| Formula | Space group | Functional | Result |
|---|---|---|---|
| cubic MgMn2H4 | Fd-3m, no. 227 | ML-r2SCAN | abs((N_↑ − N_↓)/(N_↑ + N_↓)) at E_F 18.5 % |
| tetragonal La2ZnO4 | P4_2/ncm, no. 138 | ML-r2SCAN, of the electrons alone, at long wavelengths | birefringence Δn 0.038 |